Properties predicted by machine learning (not simulated directly)

Ba2Lu2Se5 (space group Cmc21) / ML-r2SCAN / summed IR intensity ΣI_IR: 2105 km/mol
trigonal BaIr3K2Mg3O18 (space group P312, #149) / ML-r2SCAN / summed IR intensity ΣI_IR: 16412 km/mol
monoclinic BaO8P2W (space group P2_1/m, #11) / ML-r2SCAN+U and HSE06 / summed IR intensity ΣI_IR: 9934 km/mol
rhombohedral Ba3In3P5 (space group R-3c, #167) / ML-r2SCAN+rVV10 and r2SCAN / summed IR intensity ΣI_IR: 5809 km/mol
Ag2MgSnSe2S2 (space group C2221) / ML-r2SCAN+rVV10 and r2SCAN / summed IR intensity ΣI_IR: 1711 km/mol
tetragonal CsLaNb2O7 (space group P4/mmm, #123) / ML-r2SCAN / summed IR intensity ΣI_IR: 17081 km/mol
K2BeSiSe4 (space group Fddd) / ML-r2SCAN+rVV10 and r2SCAN / summed IR intensity ΣI_IR: 1948 km/mol
cubic Mo5O12 (space group P2_13, #198) / ML-r2SCAN+U and HSE06 / summed IR intensity ΣI_IR: 21488 km/mol
tetragonal HfO4Pb (space group I4_1md, #109) / ML-r2SCAN / summed IR intensity ΣI_IR: 6584 km/mol
cubic Al4LiLuO8 (space group F-43m, #216) / ML-r2SCAN / summed IR intensity ΣI_IR: 10510 km/mol
monoclinic B2Ga4O9 (space group C2/m, #12) / ML-r2SCAN / summed IR intensity ΣI_IR: 12107 km/mol
monoclinic BaMo2O14P4 (space group C2/c, #15) / ML-r2SCAN+U and HSE06 / summed IR intensity ΣI_IR: 16763 km/mol
monoclinic Al2H8KLi (space group P2_1, #4) / ML-r2SCAN / summed IR intensity ΣI_IR: 11790 km/mol
orthorhombic F6La2SSn (space group Ccce, #68) / ML-r2SCAN / summed IR intensity ΣI_IR: 4511 km/mol
monoclinic O4Sb2Sr (space group C2/m, #12) / ML-r2SCAN+rVV10 and r2SCAN / summed IR intensity ΣI_IR: 5088 km/mol
SrTcN3 (space group P21/m) / ML-r2SCAN / summed IR intensity ΣI_IR: 7443 km/mol